We used a machine-learned model to estimate what the named method would give for every value below; these are not calculations or measurements. Some random noise has been added.

We consider Pt(001) on tetragonal zirconia-structured ZrO₂(001) with O at a dose of 1.4e15 cm^-2 trapped beneath the film (remark: this method failed a lab check: a work of adhesion's change between two substrates), for which the ML-predicted r2SCAN+rVV10 relaxed work of separation (impurity left on the energetically preferred surface) is 0.6 J m⁻².
In this work, the interfacial work of separation for Sc(0001) bonded to Ta-terminated Ta₂B(001) with 9.0 atoms/nm² of B in between (remark: this method has passed no lab check, and failed one on pairs that react) at the ML-predicted r2SCAN+rVV10 level is 4.5 J m⁻².
Evaluating the work of separation after relaxation for Ag(111) bonded to TiN(001) with 5.1e14 S atoms per square centimetre in between (remark: this method has passed no lab check, and failed one on pairs that react) with ML-predicted r2SCAN+rVV10 gives about 1.5 J m⁻².
With the ML-predicted r2SCAN functional, the relaxed work of separation for rutile-structured TiO₂(101) covered first with 4.0 atoms of H per square nanometre and then with Rh(111) (remark: not checked against measurements) works out to 0.90 J m⁻².
Evaluating the relaxed interfacial work of separation for the Pt(111)-on-Ni₂B(101) interface carrying 1.0e15 H atoms per square centimetre (remark: this method has passed no lab check, and failed one on pairs that react) with ML-predicted r2SCAN+rVV10 gives 3.08 J m⁻².
When Re(0001) in contact with MoO₂(010) across an interface containing 9.9 P atoms per square nanometre (remark: not checked against measurements) is treated with ML-predicted r2SCAN, the relaxed separation work (lower of the values for leaving the impurity on the film or on the substrate) is 0.2 J m⁻².
In the ML-predicted r2SCAN+rVV10 description of Ni(111) in contact with baddeleyite-structured HfO₂(001) across an interface containing S at 2/3 monolayer coverage (remark: this method failed a lab check: a work of adhesion's change between two substrates), the relaxed work of separation is 0.32 J m⁻².
